formula & symmetry & case & theory & remark & result \\
\hline
Sr3Tc2As2Se9 & No. 156 & - & ML-r²SCAN+rVV10 & - & shear modulus 18 GPa \\
Pt12CuIn3 & No. 123 & - & ML-r²SCAN & - & plasma frequency 4.4 eV \\
PtTe2 & Cmcm & (010) surface & ML-r²SCAN & - & E_vac − E_F 4.6 eV \\
Sr4Bi2Te & No. 5 & - & ML-HSE06 & - & estimated band gap 1.4 eV \\
PbB4O7 & Pmn21 & (110) surface, from the bulk band edges & ML-r²SCAN & - & ionisation energy 6.7 eV \\
Pt(001) on PbF2(110) (fluorite structure) & - & - & ML-r²SCAN+rVV10 & this method failed a lab check & work of separation W_sep 0.7 J/m^2 \\
Au13Bi2 & P-1 & - & ML-r²SCAN & - & plasma frequency 4.6 eV \\
Ir2MnGa & P4/mmm & - & ML-r²SCAN & - & plasma frequency 3.9 eV \\
Sc3Bi11 & Immm & - & ML-r²SCAN & - & resistivity ρ at 300 K 93 μΩ·cm \\
LuPdRu2 & No. 225 & (311) surface plane & ML-PBEsol & - & E_vac − E_F 3.8 eV \\
Y2TeO6 & P42/mnm & - & ML-r²SCAN & - & estimated band gap 3.5 eV \\
amorphous Si0.8Zr0.2O2 on Si & - & - & ML-r²SCAN with hybrid band edges & a learned potential made the glass; this method failed a lab check & electron tunneling barrier 2.6 eV \\
NiSnO3 & No. 161 & - & ML-r²SCAN+U, with HSE06's ε∞ & - & static ε_r 11 \\
ZnS(001)/Sr interface & - & - & ML-r²SCAN & - & interface energy per unit area -4.4 J/m^2 \\
CuAu8Sn2 & Immm & - & ML-r²SCAN & - & plasma frequency 6.0 eV \\
KTa(BO3)2 & No. 148 & - & ML-r²SCAN & - & effective mass of electrons 1.3 m₀ \\